La2Ni3/silicon(111) interface; ML-r2SCAN; interfacial energy per unit area (γ_int): -1.38 J/m^2
Pt2Ga3/c-BN(001) interface; ML-r2SCAN; interfacial energy per unit area (γ_int): 4.42 J/m^2
Mn2Ga5/β-Ga2O3(100) interface; ML-r2SCAN; interfacial energy per unit area (γ_int): 1.95 J/m^2
TiPt3/Cd2SeTe(110) interface; ML-r2SCAN; interfacial energy per unit area (γ_int): 1.02 J/m^2